## Y6Sc3In2Cu12Ag4 [P-62m]
ML-DFT (r2SCAN) results
plasma frequency: 3.22 eV

## a-Se49Si51
ML-r²SCAN+rVV10 results
remark: a learned potential made the glass
Young's modulus: 31.3 GPa

## niobium sulfide Nb2S5 [Cmcm, orthorhombic], (023) slab
an ML model of the study of adsorption in HSE06+D4 (starting from r²SCAN's structures) results
adsorption energy of CO by HSE06+D4: -0.47 eV

## film of BaTiSi3O9(0001) on SiO2(100) (P4_32_12)
ML-r²SCAN+rVV10 with HSE06 band edges results
valence offset (film less substrate): 0.88 eV

## Zr6Ga16Si7 [Fm-3m], (110) surface
ML-RPBE results
adsorption energy of N by RPBE: -0.94 eV

## BiPS3 [Pnma, orthorhombic]
ML-r²SCAN and r²SCAN+rVV10 results
static permittivity: 46.5

## Sb(0001) on ZnWO4(010) (wolframite structure)
ML-r²SCAN+rVV10 with HSE06 band edges results
electron barrier: 0.86 eV

## C14H18Br2N2 [P1]
ML-DFT (r2SCAN) results
predicted band gap: 3.27 eV

## ZnO(11-20) with a bcc W(100) overlayer
ML-r²SCAN+rVV10 results
remark: this method failed a lab check
work of separation: 3.05 J/m²

## Fm-3m Ag(111) on Pnma K2SO4(100)
ML-r²SCAN+rVV10 results
remark: this method failed a lab check
work of separation: 0.30 J/m²

## PaTl3SeS3 [Immm]
ML-DFT (r2SCAN) results
electronic permittivity by r2SCAN: 7.96

## cesium potassium copper sulfide CsK2Cu3S2 [R-3m, rhombohedral], (0001) slab
ML-DFT (r2SCAN) results
adsorption energy of F by r2SCAN: -0.70 eV

## amorphous Ba79Ti16Ir5 oxide
ML-r²SCAN+rVV10 results
remark: a learned potential made the glass
formation energy: -2.97 eV/atom

## SnAs2S6 bilayer
ML-r²SCAN+rVV10 results
remark: this method failed a lab check
work of separation: 0.250 J/m²

## copper magnesium sodium oxide CuMgNaO4 [C2/m, monoclinic]
ML-r²SCAN+U results
energy of formation: -1.38 eV/atom

## Ba10CaHo12Sn2O33 [Pmn21]
ML-DFT (r2SCAN) results
remark: without LO-TO splitting
top optical phonon: 693 cm-1

## a-Si0.8Zn0.2O1.8 on a 1L-MoS2 substrate
ML-r²SCAN with hybrid band edges results
remark: a learned potential made the glass; this method failed a lab check
electron barrier: 2.32 eV

## NaLi2Be3Ag3Te6 [P2_1/c, monoclinic]
ML-r²SCAN+rVV10 results
mean electron mass: 0.50 m_e

## intermetallic Ac5Ni6PbAu2 [P4/mbm, tetragonal]
ML-r²SCAN, from the Fermi surface results
mean plasma frequency: 2.74 eV

## Mg12Nb6Al4In2Rh3 [P3m1, trigonal]
ML-DFT (r2SCAN) results
energy of formation: -0.24 eV/atom

## PbZrxSn1−xO3 (x = 0.75)/BaTiO3 heterostructure grown on NdScO3(001)
an ML model of a dielectric-dependent hybrid with spin–orbit coupling results
remark: this method failed a lab check
electron barrier from the first layer into the second: -0.58 eV

## AgCd2GaSe4 [I-42m], Li on Cd's site
ML-r²SCAN+rVV10 with HSE06 band edges results
remark: further charges may be stable
transition level above valence band (0/-1): 0.08 eV

## lead gallium aluminum oxide PbGa2Al2O7 [C2/c, monoclinic], (001) slab
ML-DFT (r2SCAN) results
ionization energy: 6.43 eV

## Ca6As3P [P2_1/c, monoclinic], temperature: 300
ML-r²SCAN+rVV10 results
mean lattice thermal conductivity with one isotope of each element at 300 K by the Boltzmann equation in r2SCAN: 1.34 W/(m K)